Estimated by a model fitted to DFT

Formula & Functional & Remark & Result \\
\hline
cubic BaF$_{2}$(110) on tetragonal MgH$_{2}$(110) & ML-r2SCAN+rVV10 & - & work of separation (WoS) 0.68 J/m^2 \\
Pd(111)–Mg-terminated MgB$_{2}$(0001) interface & ML-r2SCAN+rVV10 & this method has passed no lab check, and failed one on pairs that react & interfacial cleavage energy 4.05 J/m^2 \\
Pm-3m LaZn(100) on Pm-3m CsCl(110) & ML-r2SCAN+rVV10 & this method failed a lab check: work of separation & work of separation (WoS) 0.37 J/m^2 \\
rhombohedral Ni$_{3}$C(10-14) on tetragonal NbTe$_{4}$(110) & ML-r2SCAN+rVV10 & - & work of separation (WoS) 2.27 J/m^2 \\
tetragonal Hf$_{3}$Si$_{2}$(100) on cubic HfC(100) & ML-r2SCAN+rVV10 & - & work of separation (WoS) 2.92 J/m^2 \\
P63/mmc Ru(10-10) on P63/mmc Na3Sb(0001) & ML-r2SCAN+rVV10 & this method failed a lab check: work of separation & work of separation (WoS) 1.48 J/m^2 \\
rhombohedral RbLaSe$_{2}$(0001) on rhombohedral Ca$_{2}$AsI(0001) & ML-r2SCAN+rVV10 & - & work of separation (WoS) 0.21 J/m^2 \\
tetragonal Nb$_{3}$Si$_{2}$(110) on fcc Ag(100) & ML-r2SCAN+rVV10 & - & work of separation (WoS) 2.69 J/m^2 \\
trigonal SiTe$_{2}$(10-10) on WC-type ZrTe(11-20) & ML-r2SCAN+rVV10 & - & work of separation (WoS) 1.65 J/m^2 \\
pyrochlore Ca$_{2}$Nb$_{2}$O$_{7}$(110) on cubic GaSb(110) & ML-r2SCAN+rVV10 & - & work of separation (WoS) 0.41 J/m^2 \\
Y(0001)–C-terminated WC(0001) interface & ML-r2SCAN+rVV10 & this method has passed no lab check, and failed one on pairs that react & interfacial cleavage energy 6.24 J/m^2 \\
bcc K(110) on cubic Y$_{2}$Ti$_{2}$O$_{7}$(110) & ML-r2SCAN+rVV10 & this method failed a lab check: work of separation & work of separation (WoS) 0.86 J/m^2 \\
cubic MgAu(110) on hexagonal MnTe(0001) & ML-r2SCAN+rVV10 & this method failed a lab check: work of separation & work of separation (WoS) 0.66 J/m^2 \\
P4/mmm CuAu(001) on R-3c GaF3(10-14) & ML-r2SCAN+rVV10 & this method failed a lab check: work of separation & work of separation (WoS) 1.11 J/m^2 \\
orthorhombic PtGe$_{2}$(101) on cubic CoSi$_{2}$(111) & ML-r2SCAN+rVV10 & - & work of separation (WoS) 2.38 J/m^2 \\
hexagonal CrSb(10-10) on rhombohedral Cs$_{2}$O(10-14) & ML-r2SCAN+rVV10 & this method failed a lab check: work of separation & work of separation (WoS) 0.83 J/m^2 \\
cubic PdCu$_{3}$(110) on rock-salt HgPo(110) & ML-r2SCAN+rVV10 & - & work of separation (WoS) 2.33 J/m^2 \\
cubic GaP(110) on cubic Mg$_{2}$Ge(110) & ML-r2SCAN+rVV10 & - & work of separation (WoS) 1.1 J/m^2 \\
fcc Ag(111) on rhombohedral As(0001) & ML-r2SCAN+rVV10 & - & work of separation (WoS) 0.95 J/m^2 \\
Fm-3m Cu(100) on P213 PtAl(100) & ML-r2SCAN+rVV10 & - & work of separation (WoS) 3.16 J/m^2 \\
Pt3Sn(111) on TiB(210) (FeB structure) & ML-r2SCAN+rVV10 & this method has passed no lab check, and failed one on pairs that react & interfacial cleavage energy 3.99 J/m^2 \\
Pnma SrRuO3(010) on Cmc21 SrBi2Ta2O9(100) & ML-r2SCAN+rVV10 & this method failed a lab check: work of separation & work of separation (WoS) 1.76 J/m^2 \\
tetragonal NbPd$_{3}$(001) on tetragonal LaCuOSe(101) & ML-r2SCAN+rVV10 & this method failed a lab check: work of separation & work of separation (WoS) 2.33 J/m^2 \\
Fm-3m Ni(100) on Pm-3m BaNbO3(110) & ML-r2SCAN+rVV10 & - & work of separation (WoS) 1.9 J/m^2 \\